Rough figures, taken from calculations and perturbed at random

We ran approximate HSE06 hybrid DFT on La(Hf)–C(O) in ferroelectric orthorhombic hafnium oxide and found that its transition level above valence band (-1/-2) is 4.12 eV.
We ran approximate HSE06 hybrid DFT on O(i)–Sc(Si) in 4H-silicon carbide and found that its transition level above valence band (0/-1) is 1.31 eV.
We ran approximate HSE06 hybrid DFT on Ti(Hf)–Mg(Hf) in monoclinic ordered Hf0.5Zr0.5O2 in Pc, monoclinic (an ordered alloy) and found that its transition level above valence band (-3/-4) is 5.03 eV.
We ran approximate HSE06 hybrid DFT on Hf(Al)–Ge(Al) in wurtzite aluminum nitride and found that its transition level above valence band (-1/-2) is 5.83 eV.
We ran approximate HSE06 hybrid DFT on V(Y)–N(O) in cubic yttrium oxide in Ia-3, cubic and found that its transition level above valence band (+1/0) is 2.66 eV.
When a vacancy of O next to a vacancy of O in monoclinic ZrO2 in P21/c is calculated with approximate HSE06 hybrid DFT (remark: at or just beyond a band edge in HSE06), the transition level above valence band (-2/-3) is 5.29 eV.
We ran approximate HSE06 hybrid DFT on V(Ti)–V(O) in antiferrodistortive strontium titanate (remark: sensitive to the host's soft mode; the perfect host can distort, which the reference lacks; the host may rearrange around v_O–v_Ti(+1)) and found that its transition level above valence band (+1/-2) is 1.08 eV.
We ran approximate HSE06 hybrid DFT on Au on Si's site next to C on Si's site in diamond cubic Si in Fd-3m (remark: at or just beyond a band edge in HSE06) and found that its transition level above valence band (-1/-2) is 1.61 eV.
When Y(La)–Al(La) in hexagonal lanthanum oxide in P-3m1, trigonal is calculated with approximate HSE06 hybrid DFT, the transition level above valence band (0/-1) is 4.76 eV.
When Li on Zn's site next to a vacancy of Ga in InGaZnO4 in P2/m (an ordered alloy) is calculated with approximate HSE06 hybrid DFT (remark: the host may rearrange around Li_Zn–v_Ga(+2); the host may rearrange around Li_Zn–v_Ga(+1); Li_Zn–v_Ga can rearrange into a lower defect), the transition level above valence band (+2/+1) is 0.98 eV.
When Mg(Si)–C(O) in quartz (silica) in P3_221, trigonal is calculated with approximate HSE06 hybrid DFT (remark: C_O–Mg_Si(+2) has rearranged away from the named sites; C_O–Mg_Si(+2) may not be converged; C_O–Mg_Si(+1) may not be converged), the transition level above valence band (+2/+1) is 2.93 eV.
We ran approximate HSE06 hybrid DFT on N(O)–F(O) in α-quartz germanium dioxide (remark: F_O–N_O(+1) has rearranged away from the named sites; F_O–N_O(0) has rearranged away from the named sites) and found that its transition level above valence band (+1/0) is 1 eV.
When H(i)–B(Ga) in zinc-blende gallium arsenide in F-43m, cubic is calculated with approximate HSE06 hybrid DFT, the transition level above valence band (+1/0) is 1.14 eV.
When V(C)–P(C) in cubic C (carbon) in Fd-3m, cubic is calculated with approximate HSE06 hybrid DFT, the transition level above valence band (0/-1) is 1.31 eV.
When Ti(W) in tungstenite (tungsten disulfide) in P6_3/mmc, hexagonal is calculated with approximate HSE06 hybrid DFT, the transition level above valence band (-1/-2) is 1.14 eV.
When V(As)–Si(In) in CuAu-I ordered In0.5Ga0.5As in P-4m2, tetragonal (an ordered alloy) is calculated with approximate HSE06 hybrid DFT (remark: the host may rearrange around Si_In–v_As(0)), the transition level above valence band (+2/0) is 0.58 eV.
When P on Si's site next to interstitial H in HfSiO4 in I41/amd is calculated with approximate HSE06 hybrid DFT (remark: some electrons of P_Si–H_i(-4) may be the host's own), the transition level above valence band (-2/-4) is 6.51 eV.
We ran approximate HSE06 hybrid DFT on Hf(Al) in θ-alumina and found that its transition level above valence band (+1/0) is 6.19 eV.